β-Al<sub>0.5</sub>In<sub>0.25</sub>Ga<sub>1.25</sub>O<sub>3</sub>/β-Al<sub>1.5</sub>In<sub>0.25</sub>Ga<sub>0.25</sub>O<sub>3</sub> interface grown on β-Ga<sub>2</sub>O<sub>3</sub>(010) / an ML model of a dielectric-dependent hybrid + SOC (remark: this method failed a lab check) / valence band lineup (first layer measured from the second layer): 0.29 eV
LaAl0.25Lu0.75O3/Ba0.5Sr0.5Zr0.25Hf0.75O3 on NaTaO3(001) / an ML model of a dielectric-dependent hybrid + SOC (remark: this method failed a lab check) / valence band lineup (first layer measured from the second layer): 0.98 eV
SrTiO3/CaSn0.5Ge0.5O3 on AgNbO3(001) / an ML model of a dielectric-dependent hybrid + SOC (remark: this method failed a lab check) / valence band lineup (first layer measured from the second layer): 0.84 eV
Bi<sub>0.5</sub>La<sub>0.5</sub>YO<sub>3</sub>/LaScO<sub>3</sub> interface grown on LaScO<sub>3</sub>(001) / an ML model of a dielectric-dependent hybrid + SOC (remark: this method failed a lab check) / valence band lineup (first layer measured from the second layer): 0.91 eV